Surrogate-model predictions

According to ML-predicted HSE06, a complex of one Ge atom in place of a host Al atom and interstitial K at nearest-neighbour separation in wurtzite AlN has a binding energy for Ge_Al(+1) + K_i(+1) → Ge_Al–K_i(+2) of -0.52 eV.